Machine-learning estimates, not calculations

Y2O3 (space group Ia-3), migration of interstitial S, bixbyite, charge +2
functional: ML-predicted r2SCAN
energy barrier for diffusion (excluding formation): 1.55 eV

baddeleyite-type hafnium oxide, C dopant on a Hf site neighboring a vanadium interstitial
functional: ML-predicted HSE06 hybrid DFT
pairing energy (C_Hf^-2 + vanadium_i^0 ⇌ (C_Hf-vanadium_i)^-2, energy cost of separating the pair): 3 eV

zinc-blende InP (space group F-43m), complex of substitutional Ta on the In site and H at an interstitial site at nearest-neighbour separation
functional: surrogate HSE06
binding energy (positive if they attract) (between neutral defects): 0.85 eV

hafnon, HfSiO4, first-neighbour pair formed by Cd occupying one Si site and a single Mn atom replacing Hf
functional: ML-predicted HSE06
binding energy (positive if they attract) (Cd_Si(-2) + Mn_Hf(0) → Cd_Si–Mn_Hf(-2)): 0.6 eV

germanium, interstitial P atom with charge -1
functional: ML-r2SCAN
migration barrier: 0.61 eV

2H-WSe2, nearest-neighbor pair of an O atom at an interstitial site and Ta replacing a W atom
functional: surrogate HSE06
binding energy (Fermi level at mid-gap): 0.22 eV

alpha-Al2O3 (space group R-3c), As on O's site next to interstitial H
functional: ML-HSE06
remark: shallow levels aren't counted
energy of the +1/0 transition above the valence band top: 2.42 eV

hexagonal GaN, As_N substitution paired with Si replacing a N atom
functional: surrogate HSE06
Fermi-level-dependent binding energy at mid-gap: 0.41 eV

zinc-blende ZnTe, interstitial N next to interstitial O
functional: ML-HSE06
binding energy associated with N_i(0) + O_i(0) → N_i–O_i(0): 0.52 eV

cubic BN, interstitial Be atoms in charge state 0
functional: ML-estimated r2SCAN
migration barrier: 1.62 eV

rhombohedral LaAlO3, Ta_La-V_O pair
functional: ML-predicted HSE06
pair binding energy at total charge +3: 0.03 eV

bixbyite In2O3, Be_In-N_i complex
functional: ML-predicted HSE06
fixed-charge binding energy for Be_In(0) + N_i(+2) → Be_In–N_i(+2): 2.28 eV

TiO2, interstitially diffusing Co carrying total charge +1, rutile
functional: ML-predicted r2SCAN
long-range migration barrier: 0.82 eV

monoclinic ZrO2, interstitial Be atom as a nearest neighbour of Ba at a site normally held by Zr
functional: ML-HSE06
remark: shallow levels aren't counted
ε(0/-2) referenced to the valence band edge: 4.65 eV

zinc-blende GaP (space group F-43m), substitutional Be on the Ga site and Li at a site normally held by Ga on neighbouring sites
functional: ML-HSE06
remark: shallow levels aren't counted
transition level below conduction band (-1/-2): 1.74 eV

InGaZnO4 (space group P2/m), La_Zn-K_i pair, an ordered alloy
functional: estimated HSE06
E_B (neutral): -0.24 eV